Values estimated by a neural network for known or invented materials (not calculations).

Calculations on a (0001) slab of BaAgP (P6_3/mmc, no. 194) with ML-DFT (r2SCAN) yield a VBM depth below vacuum of 1.6 eV.
Calculations on a PdCu/3C-SiC(110) Schottky junction with ML-r2SCAN with HSE06 band edges (remark: this method failed a lab check) yield an electron injection barrier of 0.6 eV.